Estimates from a network trained on simulations for materials that may not exist (not calculations):

Li2MnSe2 [#72] by ML-r2SCAN+rVV10 → formation enthalpy -1.20 eV/atom
Ba2SrLa11Zn5Ga [#162] by ML-DFT (r2SCAN) → formation enthalpy -0.17 eV/atom
ordered NaGa0.5In1.5 [#8] by ML-DFT (r2SCAN) → formation enthalpy -0.20 eV/atom
Ba5Hg2C [#139] by ML-DFT (r2SCAN) → formation enthalpy -0.19 eV/atom
Li2MgZn4TiS8 [P-4] by ML-r2SCAN+rVV10 → formation enthalpy -1.21 eV/atom
WRe8Ru [#38] by ML-DFT (r2SCAN) → formation enthalpy 0.01 eV/atom
TaPt2B [#62] by ML-DFT (r2SCAN) → formation enthalpy -0.54 eV/atom
AcAl2O4Br [#2] by ML-DFT (r2SCAN) → formation enthalpy -3.28 eV/atom
Ca23PtAl72 [#187] by ML-DFT-PBEsol → formation enthalpy -0.26 eV/atom
Zn2MnFe3O8 [P21] by ML-r2SCAN+U → formation enthalpy -1.77 eV/atom
MgMnRuGa [#216] by ML-DFT (r2SCAN) → formation enthalpy -0.20 eV/atom
Te4H12SN2O6 [#15] by ML-r2SCAN+rVV10 → formation enthalpy -0.69 eV/atom
ordered SnTe1.75Se0.25 [#2] by ML-r2SCAN+rVV10 → formation enthalpy -0.17 eV/atom
CaMgCd6O16 [#2] by ML-r2SCAN+rVV10 → formation enthalpy -1.02 eV/atom
Ir2Mn2Se5 [#12] by ML-r2SCAN+rVV10 → formation enthalpy -0.49 eV/atom
Ag4Co3F12 [#12] by ML-r2SCAN+U → formation enthalpy -1.75 eV/atom